Estimates from a network trained on simulations for known or invented materials (not calculations):

We ran ML-r2SCAN+U on NpAgCsF6 [P-31c, #163] and found that its estimated band gap including spin-orbit coupling is 2.40 eV.
We ran ML-r²SCAN on rubidium tetrafluoroaurate (RbAuF4) [I4/mcm, #140] and found that its energy spacing of the two uppermost valence bands is 0.001 eV.
We ran ML-r²SCAN on Mg2ThSi2 [P4/mmm, #123] and found that its cohesive energy per atom is 4.24 eV per atom.
When Al8Mn4Ba [I4/mmm, #139] is calculated with ML-r²SCAN, the RMS Fermi velocity is 3.30 ×10⁵ m/s.